compound & space group & system & functional & remark & result \\
\hline
Y₃BiO₆ & Pm & vanadium incorporated on the Bi sublattice, optimal growth conditions for forming the defect & ML-r2SCAN with HSE06 band edges & further charges may be stable & formation energy with Fermi level in mid gap 1.60 eV \\
interface of La₀.₅Y₀.₅Al₀.₅In₀.₅O₃ with LaAlO₃ grown on BaSnO₃(001) & - & - & an ML model of a dielectric-dependent hybrid+SOC & this method failed a lab check & hole barrier from the first layer into the second -0.33 eV \\
interface of β-(Al₀.₇₅Ga₀.₂₅)₂O₃ with β-AlGaO₃ grown on β-Al₀.₅Ga₁.₅O₃(001) & - & - & an ML model of a dielectric-dependent hybrid+SOC & this method failed a lab check & electron barrier from the first layer into the second -0.39 eV \\
cubic perovskite RbCaF₃(100) covered by tetragonal MnAl(001) & - & - & ML-r2SCAN+rVV10 with HSE06 band edges & this method failed a lab check & electron barrier 1.99 eV \\
Pd₅Si & Cm & - & ML-r²SCAN & - & shear modulus 41.4 GPa \\
interface of β-(In₀.₁₂₅Ga₀.₈₇₅)₂O₃ with β-AlIn₀.₅Ga₀.₅O₃ grown on β-Al₀.₇₅Ga₁.₂₅O₃(010) & - & - & an ML model of a dielectric-dependent hybrid+SOC & this method failed a lab check & electron barrier from the first layer into the second 0.24 eV \\
P-3m1 BaMg2Sb2(0001) on R-3m B(10-11) & - & - & ML-r2SCAN+rVV10 & this method failed a lab check & work of separation 1.91 J/m² \\
Y4ScBiTe5 & P-3m1 & - & ML-r2SCAN+rVV10 & - & formation energy -1.46 eV per atom \\